Predictions of a model fitted to DFT for materials that may not exist (not first-principles results).

Mn2HfGe (I4/mmm) was studied in ML-r2SCAN, where its lightness in the CIE L*a*b* color space equals 77.0.